nickel(001) coating on TiO2-ended barium titanate (001); ML-r²SCAN+rVV10 with HSE06 band edges; Schottky barrier Φ_n: 0.14 eV
monolayer hafnium diselenide on a chromium(100) electrode; ML-r²SCAN+rVV10 with HSE06 band edges (remark: this method failed a lab check); Schottky barrier Φ_n: 0.33 eV
bismuth niobium oxide BiNb7O19 [P-6c2], Bi_i defect; ML-HSE06 (remark: further charges may be stable); transition level ε(−/0) measured from the VBM: 3.45 eV
cobalt aluminide (110) coating on magnesium aluminate (001); ML-r²SCAN+rVV10 (remark: this method failed a lab check); work of separation: 0.70 J/m^2
a-Ti0.9Mg0.1O1.9/3C-SiC heterojunction; ML-r²SCAN with hybrid band edges (remark: a learned potential made the glass; this method failed a lab check); conduction-band offset ΔE_c (Ti0.9Mg0.1O1.9 relative to 3C-SiC): 0.85 eV
non-crystalline Ga8As40Se52 (at.%); ML-HSE06 (remark: a learned potential made the glass); estimated band gap E_g excluding band-tail states: 2.05 eV
Cs2RbAl9 intermetallic [I-4m2]; ML-HSE06; estimated bandgap energy: 0.34 eV
junction between Al0.625Ga0.375As0.875P0.125 and InxGa1−xAs (x = 0.1875) on Si0.375Ge0.625(001); ML-HSE06+SOC (remark: this method failed a lab check); VBM of Al0.625Ga0.375As0.875P0.125 relative to In0.1875Ga0.8125As: -0.50 eV